## melt-quenched amorphous 77.3ZnO–16.5GeO2–3.1Bi2O3–3.1SnO2 (mol%)
ML-r2SCAN+rVV10 results
remark: a learned potential made the glass
E: 84 GPa

## Mg3VRu2Se6 (Amm2)
ML-r2SCAN results
E_form: -0.89 eV atom⁻¹

## Cs4Nd3YO8 (R-3m)
ML-r2SCAN results
hole mass: 1.79 mₑ

## melt-quenched amorphous 83.3SiO2–12.5TiO2–4.2Al2O3 (mol%)
an ML model of a learned potential results
ρ: 2.26 g/cc

## CrP2 on Si(001)
ML-r2SCAN results
interface energy E_int: 1.29 J m-2

## Hf2Al4C5 (R-3m), neutral C vacancy, C-rich
ML-r2SCAN results
formation enthalpy: 0.03 eV

## Ti6Cu2O3 (P-3m1)
ML-r2SCAN results
elastic shear modulus: 85 GPa

## orthorhombic InS(010) on top of hexagonal WC(10-10)
ML-r2SCAN+rVV10 results
remark: this method failed a lab check
ideal work of separation (W_sep): 1.68 J m-2